Surrogate-model predictions

Li_C bound to a nearest-neighbour C vacancy in the -2 charge state in SiC (4H) was studied in estimated r2SCAN, where its long-range migration barrier equals 3.79 eV.
O migration by the vacancy mechanism in ZnTe in F-43m (zinc-blende, on Te's site, paired with a vacancy of Te, charge -2) was studied in ML-r2SCAN, where its rate-limiting migration barrier equals 2.15 eV.
The Ba_Zr–V_Zr complex in the -6 charge state in ZrO2 (monoclinic) was studied in surrogate r2SCAN, where its hopping barrier for long-range diffusion equals 2.99 eV.
Within estimated r2SCAN, interstitial Mo diffusion in TiO2 in I41/amd (anatase, charge +2) is found to have an energy barrier for diffusion (excluding formation) of 1.46 eV.
Migration of interstitial As in HfO2 in Pca21 (polar orthorhombic, charge +1) was studied in surrogate HSE06, where its migration barrier equals 1.27 eV.
Within ML-predicted r2SCAN, interstitial Ni [+1] in C (diamond-cubic) is found to have an energy barrier for diffusion (excluding formation) of 0.49 eV.